Machine-learning estimates for materials that may not exist (not simulated directly).

ML-r2SCAN meta-GGA run on Ca2LaCo2 in Immm, No. 71 finished: smallest principal Drude plasma energy ħω_p = 1.45 eV
ML-r2SCAN meta-GGA run on Y9Ga2Ir3Rh8 in P1, No. 1 finished: smallest principal Drude plasma energy ħω_p = 2.12 eV
ML-r2SCAN meta-GGA run on Sc3Ag2Al7 in R-3m, No. 166 finished: smallest principal Drude plasma energy ħω_p = 3.24 eV
ML-r2SCAN meta-GGA run on Tb2CuSn6 in P1 finished: smallest principal Drude plasma energy ħω_p = 2.49 eV
ML-r2SCAN meta-GGA run on Pd7Ge5 in C2/m, No. 12 finished: smallest principal Drude plasma energy ħω_p = 3.24 eV
ML-r2SCAN meta-GGA run on Ba2Zn3In5 in P-3m1 finished: smallest principal Drude plasma energy ħω_p = 3.33 eV
ML-r2SCAN meta-GGA run on TiRhP in Pnma, No. 62 finished: smallest principal Drude plasma energy ħω_p = 1.16 eV
ML-r2SCAN meta-GGA run on SrAg2Si in P63/mmc, No. 194 finished: smallest principal Drude plasma energy ħω_p = 2.39 eV